ML-r2SCAN+rVV10 predicts that Ca2(O2)Cl2 (space group P-3m1) has a me* of 1.26 m_e.
ML-r2SCAN+rVV10 predicts that a two-layer LiReO2F4 slab (remark: this method failed a lab check) has an energy per unit area required to separate the layers of 0.296 J/m2.
ML-r2SCAN+rVV10 predicts that ordered ZrSe1.5S1.5 (space group Pm, monoclinic) has a low-frequency dielectric constant of 10.9.
ML-r²SCAN predicts that ZrTaIr2SnSb (space group R3, rhombohedral) has a shear elastic modulus of 79 GPa.
ML-r²SCAN predicts that amorphous B32Cr26Ca24Al18 oxide (remark: a learned potential made the glass) has a total dielectric constant (electronic + ionic) of 8.9.
ML-r2SCAN+rVV10 with HSE06 band edges gives monolayer MoSi2N4 on a Tl(0001) electrode (remark: this method failed a lab check) a Schottky barrier height for electrons of 0.01 eV.
ML-r2SCAN+rVV10 gives Pm-3m YZn(110) on Pm-3m PbTiO3(100), fit 2 (remark: this method failed a lab check) a work per unit area to separate the interface into two free surfaces of 2.70 J/m2.
ML-r2SCAN+rVV10 predicts that a Pmn21 AgCu2PS4(110)/F-43m ErNiSb(100) junction (remark: this method failed a lab check) has a work per unit area to separate the interface into two free surfaces of 1.29 J/m2.
ML-r2SCAN+rVV10 with HSE06 band edges gives Cmcm InBr(110) contacted by Pm-3m TmAu(110) (remark: this method failed a lab check; 4f levels left out) a Schottky barrier height for electrons of 0.46 eV.
ML-r²SCAN gives Sr2ZnGe (space group P21/m) a ΔHf of -0.50 eV atom⁻¹.
ML-r2SCAN+rVV10 with HSE06 band edges gives I-4 ZnAl2Se4(100) deposited on Pnma SrCaSi(001) a valence band discontinuity ΔEv (positive if higher in ZnAl2Se4) of -2.08 eV.
ML-r²SCAN gives a (001)-oriented Ga2Pd4Pt3 surface (space group I4mm, tetragonal) a surface formation energy of 1.55 J/m2.